Machine-learning estimates (not simulated directly):

We ran ML-r2SCAN with HSE06 band edges on cerium substituting for strontium in Sr(BO3)2 (space group Pa-3, no. 205) (remark: further charges may be stable) and found that its donor level (+1/0) above Ev is 4.48 eV.
We ran ML-r2SCAN with hybrid band edges on amorphous In0.9Ta0.1O1.6 on GaN (remark: a learned potential made the glass; this method failed a lab check) and found that its conduction band offset (In0.9Ta0.1O1.6 minus GaN) is -1.25 eV.
We ran ML-r2SCAN+rVV10 on ZrSe3 monolayer/RuAl(110) and found that its unrelaxed separation energy per unit area is 2.38 J/m^2.
We ran ML-r2SCAN+rVV10 on glassy 54ZrO2-27TeO2-19SiO2 (mol%) (remark: a learned potential made the glass) and found that its mass density (ρ) is 4.80 g/cc.
We ran ML-r2SCAN+rVV10 on MoS2 monolayer/TiN(100) and found that its unrelaxed separation energy per unit area is 0.78 J/m^2.
When the Cu3Al/a-HfO2 interface, interfacial oxygen 2 nm⁻² is calculated with ML-r²SCAN (remark: a learned potential made the glass; this method failed a lab check), the eWF is 4.16 eV.
We ran ML-r²SCAN on Pb4VO5(BO3) (space group P21/c, no. 14) and found that its predicted E_gap is 3.03 eV.
We ran ML-r2SCAN+rVV10 with HSE06 band edges on Pa-3 PtP2(110) on F-43m LiAlGe(110), coincidence cell 2 and found that its ΔEv (PtP2 relative to LiAlGe) is -0.77 eV.
When Ge3Sb4 (space group R-3m, no. 166) is calculated with ML-r2SCAN+rVV10, the predicted E_gap is 0.00 eV.
We ran ML-r2SCAN+rVV10 on Ac2O2S (space group P-3m1, no. 164) and found that its electron effective mass m* is 0.56 mₑ.
When a neutral sulfur monovacancy in GeSiS3 (space group P1, no. 1) (S-rich) is calculated with ML-r2SCAN+D4, the E_f is 2.14 eV.
When the Hf3Ag/a-SiO2 interface is calculated with ML-r²SCAN (remark: a learned potential made the glass), the unrelaxed interfacial separation energy per unit area is 1.94 J/m^2.
We ran ML-r²SCAN on the (001) surface of Ba2CaIn2O6 (space group I4/mmm) and found that its surface energy σ is 0.70 J/m^2.
We ran ML-r²SCAN on MgAu on ZnO(0001) and found that its interfacial energy is -2.05 J/m^2.
When Cs10Ag5Br2Cl4O3F3 (space group R3, no. 146) is calculated with ML-r2SCAN+rVV10, the predicted E_gap is 2.39 eV.
When AsSeS2 (space group P1, no. 1) is calculated with ML-r2SCAN and r2SCAN+rVV10, the static k value is 6.55.
When PbB2S4 (space group P21/c, no. 14) is calculated with ML-r²SCAN, the optical dielectric constant calculated with r2SCAN is 6.72.
When intermetallic CaPtAu (space group P-62m, no. 189) is calculated with ML-r²SCAN, the enthalpy of formation is -0.79 eV/atom.
When the yttrium manganese zinc nitride Y4MnZnN6 (space group R-3m, no. 166) is calculated with ML-r²SCAN (remark: without LO-TO splitting), the highest-frequency Γ mode without LO–TO splitting is 636 cm-1.
We ran ML-r²SCAN on a neutral oxygen monovacancy in Pr3NdV2As2O16 (space group P1, no. 1) (O-rich) and found that its E_f is 2.13 eV.
When Nb(110)/YF3(010) is calculated with ML-r2SCAN+rVV10 with HSE06 band edges, the n-type barrier height is 3.25 eV.
When melt-quenched amorphous Fe51Ca18B16Si15 is calculated with ML-r²SCAN (remark: a learned potential made the glass), the energy of formation is -0.04 eV/atom.
When GaS monolayer/Ru(10-10) is calculated with ML-r2SCAN+rVV10, the unrelaxed separation energy per unit area is 1.39 J/m^2.
We ran ML-r2SCAN+rVV10 with HSE06 band edges on InSe monolayer/Bi(0001) (remark: this method failed a lab check) and found that its n-type barrier height is 0.26 eV.